Sr3PtIrO6 (space group C2/c)
functional: ML-r²SCAN
Young's modulus: 137 GPa

ZrMg6Te8 (space group Fm-3m, No. 225)
functional: ML-HSE
density: 4.96 g/cm³

FeY7BP9O36 (space group C2, No. 5), neutral O vacancy (V_O)
functional: ML-r²SCAN
change of the net moment by a vacancy: -0.008 μB

thallium bismuth disulfide (space group R32, No. 155)
functional: ML-r2SCANh
density: 7.06 g/cm³